Estimated by a model fitted to DFT

When Y₆WO₁₂(011̄2) covered by VP(101̄0) is calculated with ML-r2SCAN+rVV10 (remark: this method failed a lab check: work of separation), the work of separation is 1.4 J/m².
We ran ML-r2SCAN+rVV10 on P41212 SiO2(100) on P42/mnm SnO2(110) and found that its work of separation is 2.9 J/m².
We ran ML-r2SCAN+rVV10 on AlGaAs₂(001) [zincblende (100)] covered by Cu₃NbSe₄(100) and found that its work of separation is 0.9 J/m².
We ran ML-r2SCAN+rVV10 on NaAlF₄(010) covered by InTaO₄(110) and found that its work of separation is 1 J/m².
We ran ML-r2SCAN+rVV10 on Sb₂Te₃(0001) covered by ZrS(001) (remark: this method failed a lab check: work of separation) and found that its work of separation is 0.5 J/m².
We ran ML-r2SCAN+rVV10 on I4/mmm In(101) on F-43m NiMnSb(111) and found that its work of separation is 2 J/m².
We ran ML-r2SCAN+rVV10 on CaZrO₃(010) covered by SrCN₂(011̄2) and found that its work of separation is 1.2 J/m².
When TiN(100) covered by NdSb(100) is calculated with ML-r2SCAN+rVV10, the work of separation is 0.9 J/m².
When HfS₂(0001) covered by Cs₂PbCl₆(111) is calculated with ML-r2SCAN+rVV10, the work of separation is 0.2 J/m².
We ran ML-r2SCAN+rVV10 on DyCl₃(021) covered by TiAl(110) (remark: this method failed a lab check: work of separation) and found that its work of separation is 0.5 J/m².
We ran ML-r2SCAN+rVV10 on FeNi₃(111) covered by VTc(111) and found that its work of separation is 4.6 J/m².
We ran ML-r2SCAN+rVV10 on hexagonal MoTe₂(0001) covered by Ca(110) (remark: this method failed a lab check: work of separation) and found that its work of separation is 0.9 J/m².
We ran ML-r2SCAN+rVV10 on NbC(100) covered by TiH₂(112) and found that its work of separation is 2.2 J/m².
We ran ML-r2SCAN+rVV10 on YH₂(111) covered by Pt₃Ge(101) and found that its work of separation is 2.8 J/m².
We ran ML-r2SCAN+rVV10 on BP(100) covered by CdTe(100) and found that its work of separation is 1.6 J/m².
When Na(100) covered by Pt₂Si₃(101̄0) is calculated with ML-r2SCAN+rVV10, the work of separation is 1.4 J/m².
When SrGa₂Te₄(010) covered by ThSe₂(101) is calculated with ML-r2SCAN+rVV10, the work of separation is 0.4 J/m².
When KCuO₂(010) covered by SrAgP(101̄2) is calculated with ML-r2SCAN+rVV10, the work of separation is 0.9 J/m².
When Fm-3m NiSi2(110) on P42/mnm RuO2(110) is calculated with ML-r2SCAN+rVV10, the work of separation is 2.4 J/m².
We ran ML-r2SCAN+rVV10 on Ta₅N₆(0001) covered by MgPd(110) and found that its work of separation is 2.7 J/m².
When Pt₃Sn(111)/Pd₂Si(112̄1) is calculated with ML-r2SCAN+rVV10 (remark: this method has passed no lab check, and failed one on pairs that react), the work of separation is 3 J/m².
We ran ML-r2SCAN+rVV10 on MgAl₂C₂(0001) covered by NbAs₂(201̄) (remark: this method failed a lab check: work of separation) and found that its work of separation is 1.3 J/m².
We ran ML-r2SCAN+rVV10 on Cu(111) on ReB2(11−20) (rhenium diboride structure) (remark: this method has passed no lab check, and failed one on pairs that react) and found that its work of separation is 3.9 J/m².
When Pd(110) covered by HfRu(100) is calculated with ML-r2SCAN+rVV10, the work of separation is 5.7 J/m².
When Fm-3m RbBr(100) on Pna21 MgGeN2(010) is calculated with ML-r2SCAN+rVV10, the work of separation is 0.3 J/m².
We ran ML-r2SCAN+rVV10 on AgI(110) covered by TiSe(101̄0) (remark: this method failed a lab check: work of separation) and found that its work of separation is 0.6 J/m².
We ran ML-r2SCAN+rVV10 on RbSmO₂(101̄4) covered by hexagonal C(0001) (remark: this method failed a lab check: work of separation) and found that its work of separation is 0.3 J/m².
We ran ML-r2SCAN+rVV10 on MgSiAs₂(001) covered by Mo₂N(001) (remark: this method failed a lab check: work of separation) and found that its work of separation is 2.3 J/m².
When Fd-3m YNi2(111) on P4/mmm MnAl(201) is calculated with ML-r2SCAN+rVV10, the work of separation is 3.2 J/m².
We ran ML-r2SCAN+rVV10 on Ir(001)/MgSiN₂(100) (remark: this method failed its lab check) and found that its work of separation is 2.9 J/m².
We ran ML-r2SCAN+rVV10 on Ag₃PS₄(100) covered by Li₂AgSb(100) and found that its work of separation is 1.1 J/m².
When P21/m Ta2Se3(10-1) on Fm-3m NbC(100) is calculated with ML-r2SCAN+rVV10, the work of separation is 0.8 J/m².